# Values estimated by a neural network for real and hypothetical materials (not first-principles results)

With ML-r²SCAN, we obtain for tetragonal Zn6Te2S3O in P-4m2 an electronic contribution to the dielectric constant of 6.6.
Calculations on orthorhombic Ga2Ni2O5 in P222_1 with ML-r²SCAN yield a r2SCAN-BTE orientationally averaged lattice thermal conductivity at 300 K in the isotopically pure limit of 15 W/(m·K).
With ML-r2SCAN+rVV10, we obtain for Sc2MnGePt2Br3 in Cc (temperature: 300) a r2SCAN-BTE orientationally averaged lattice thermal conductivity at 300 K in the isotopically pure limit of 1.6 W/(m·K).
Calculations on non-crystalline Al26.8Te11O62.2 with ML-r2SCAN+rVV10 (remark: a learned potential made the glass) yield a Young's modulus of 104 GPa.
Calculations on hydrogen at an interstitial site in monoclinic Be3Mg2Te5 in P2_1 with an ML model of the study of a defect (r2SCAN, against HSE06's band edges) (remark: further charges may be stable) yield an energy of formation of the defect with the Fermi energy at the gap centre, in the growth limit that favours it of 1.3 eV.
Calculations on orthorhombic Ir2Al12Zr6Lu2Ho9 in Pmm2 with ML-r²SCAN yield a plasma frequency ωp of 2.1 eV.
Calculations on orthorhombic IrMo2B2 in Pnnm with ML-r²SCAN yield a ΔHf of -0.4 eV/atom.
With ML-r²SCAN, we obtain for monoclinic YCe2Tl3S6 in C2/m a me* of 7 m_e.